These calculated values have been blurred a little, so none is exact.

Approximate HSE06 puts the binding energy (neutral pair from neutral constituents, isolated defects minus complex) for Si on As's site next to a vacancy of Ga in zinc-blende GaAs (F-43m) (remark: Si_As–v_Ga(0) can rearrange into a lower defect; Si_As–v_Ga can rearrange into a lower defect; v_Ga can rearrange into a lower defect) at 1.30 eV.
The predicted binding energy (neutral pair from neutral constituents, isolated defects minus complex) for a substitutional silicon impurity at the arsenic site adjacent to a substitutional indium impurity at the gallium site (Si$_\text{As}$–In$_\text{Ga}$) in gallium monoarsenide (remark: In_Ga–Si_As(0) may not be converged), using approximate HSE06, is 0.42 eV.
Note on an oxygen-vacancy complex (V$_\text{C}$–O$_\text{C}$) in cubic diamond (carbon): binding energy (neutral pair from neutral constituents, isolated defects minus complex) with approximate HSE06 is 5.1 eV.
If approximate HSE06 is used for a substitutional carbon impurity at the silicon site adjacent to a substitutional carbon impurity at the silicon site (C$_\text{Si}$–C$_\text{Si}$) in alpha-quartz silicon(IV) oxide (remark: C_Si–C_Si(0) may not be converged), the resulting binding energy (neutral pair from neutral constituents, isolated defects minus complex) is about -1.02 eV.
In approximate HSE06, the binding energy (neutral pair from neutral constituents, isolated defects minus complex) associated with a substitutional silicon impurity at the scandium site adjacent to a substitutional silicon impurity at the scandium site (Si$_\text{Sc}$–Si$_\text{Sc}$) in cubic scandium sesquioxide is about 1.04 eV.
The short answer is that the approximate HSE06 binding energy (neutral pair from neutral constituents, isolated defects minus complex) for a substitutional yttrium impurity at the lanthanum site adjacent to a substitutional strontium impurity at the lanthanum site (Y$_\text{La}$–Sr$_\text{La}$) in hexagonal lanthanum sesquioxide (P$\bar{3}$m1, trigonal) is -0.1 eV.
With exchange and correlation described by approximate HSE06, the binding energy (neutral pair from neutral constituents, isolated defects minus complex) for a fluorine interstitial adjacent to a substitutional barium impurity at the hafnium site (F$_\text{i}$–Ba$_\text{Hf}$) in baddeleyite-type hafnium(IV) oxide (remark: Ba_Hf–F_i can rearrange into a lower defect; the host may rearrange around Ba_Hf(0); the host may rearrange around F_i(0); F_i can rearrange into a lower defect) is 1.2 eV.
Estimated binding energy (neutral pair from neutral constituents, isolated defects minus complex) for a chlorine interstitial adjacent to a substitutional arsenic dopant (Cl$_\text{i}$–As$_\text{Si}$) in elemental silicon (approximate HSE06): 0.7 eV.
The approximate HSE06 result for the binding energy (neutral pair from neutral constituents, isolated defects minus complex) of a hydrogen interstitial adjacent to a substitutional carbon impurity at the oxygen site (H$_\text{i}$–C$_\text{O}$) in monoclinic zirconium(IV) oxide is 3.4 eV.
Our approximate HSE06 estimate of the binding energy (neutral pair from neutral constituents, isolated defects minus complex) for a hydrogen interstitial adjacent to a substitutional tantalum impurity at the hafnium site (H$_\text{i}$–Ta$_\text{Hf}$) in m-hafnium(IV) oxide is about 2.53 eV.
The binding energy (neutral pair from neutral constituents, isolated defects minus complex) for a substitutional titanium impurity at the aluminum site adjacent to a substitutional silicon impurity at the aluminum site (Ti$_\text{Al}$–Si$_\text{Al}$) in aluminium nitride, according to approximate HSE06, is about 1.7 eV.
Result for a substitutional nitrogen impurity at the oxygen site adjacent to a substitutional nitrogen impurity at the oxygen site (N$_\text{O}$–N$_\text{O}$) in ferroelectric orthorhombic hafnium(IV) oxide, approximate HSE06 level, binding energy (neutral pair from neutral constituents, isolated defects minus complex): 1.01 eV.
Question: For Ge on In's site next to interstitial H in bixbyite In2O3 (Ia-3), what is the binding energy (neutral pair from neutral constituents, isolated defects minus complex) in approximate HSE06? Answer: -0.39 eV.
